Calculated results with some random noise added

approximate HSE06 predicts that In on Hf's site next to Ta on Hf's site in monoclinic HfO2 (P21/c) has a binding energy (positive if they attract) (In_Hf(-1) + Ta_Hf(+1) → In_Hf–Ta_Hf(0)) of 0.1 eV.

approximate HSE06 predicts that the F–Fe complex (F_{i}–Fe_{Ga}) in wurtzite GaN (P63mc, no. 186) (remark: Fe_Ga–F_i(+1) can rearrange into a lower defect; Fe_Ga–F_i can rearrange into a lower defect; F_i can rearrange into a lower defect) has a binding energy (positive if they attract) (Fe_Ga(0) + F_i(+1) → Fe_Ga–F_i(+1)) of 0.19 eV.